Surrogate-model predictions

formula & theory & remark & work of separation [J/m²] \\
\hline
SrMg₂As₂(0001) [P-3m1] with a HfMo₂(100) [Fd-3m] overlayer & estimated r²SCAN+rVV10 & this method failed a lab check: work of separation & 2.4 \\
I4/mmm TaNi2(110) on Immm LiC(101) & estimated r²SCAN+rVV10 & this method failed a lab check: work of separation & 1.8 \\
Ni(111) on TiO2(001) (brookite structure) & estimated r²SCAN+rVV10 & this method failed a lab check: a work of adhesion's change between two substrates & 1.4 \\
YbHg(100) [Pm-3m] with a Tm(10-11) [P6₃/mmc] overlayer & estimated r²SCAN+rVV10 & - & 2.4 \\
YB₂(11-20) [P6/mmm] with a TiSe₂(0001) [P-3m1] overlayer & estimated r²SCAN+rVV10 & - & 1.3 \\
K₂O(110) [Fm-3m] with a BN(110) [F-43m] overlayer & estimated r²SCAN+rVV10 & - & 0.7 \\
Fm-3m Pt(100) on P-3m1 La2O2S(01-11) & estimated r²SCAN+rVV10 & this method failed a lab check: work of separation & 1.6 \\
Sr₂TiO₄(001) [I4/mmm] with a GdScO₃(001) [Pnma] overlayer & estimated r²SCAN+rVV10 & - & 1.1 \\
Cmcm Pd3S(001) on P4/nmm Ta2Se(001) & estimated r²SCAN+rVV10 & - & 1.2 \\
FeAl₃Si₂(001) [Pbcn] with a ZrIr₃(100) [Pm-3m] overlayer & estimated r²SCAN+rVV10 & - & 5.5 \\
AgCuS(010) [Cmcm] with a K(110) [Im-3m] overlayer & estimated r²SCAN+rVV10 & this method failed a lab check: work of separation & 1.1 \\
P213 CoSi(100) on Fm-3m LiBr(100) & estimated r²SCAN+rVV10 & this method failed a lab check: work of separation & 0.4 \\